These calculated values have been blurred a little, so none is exact.

For a system consisting of Zr in Ti at 550 K, the approximate r²SCAN Gibbs free energy of grain boundary segregation is -0.38 eV.
Entry for Pb in place of Ge or Si at the interface of Ge on Si(001) (1.69×10¹⁴ per cm²): approximate HSE E(impurity at interface) − E(impurity in bulk Si) = -0.19 eV.
The short answer is that the approximate HSE06 + SOC valence band offset (Ge relative to Si0.96875Ge0.03125) for Ge/Si0.96875Ge0.03125 on Si0.25Ge0.75(110) is 0.69 eV.
For diffusion of the Sn_Ta-V_Ta complex in Ta (tantalum) (No. 229, bcc), the migration barrier in all three dimensions expected from approximate r²SCAN is 0.66 eV.
If you need the conduction band offset (InGaN2 relative to Sr3P4) for Pmc21 InGaN2(100) [wurtzite (11-20)] on Fdd2 Sr3P4(110), approximate r2SCAN+rVV10 with HSE06 band edges gives about -0.76 eV.
Here the conduction band offset (PtTeSe relative to GaGeTe) for PtTeSe on GaGeTe is given by approximate r2SCAN+rVV10 with HSE06 band edges as -0.9 eV.
Our approximate r²SCAN estimate of the migration barrier in all three dimensions for F migration by the interstitial mechanism in Au (Fm-3m, fcc) is 0.1 eV.
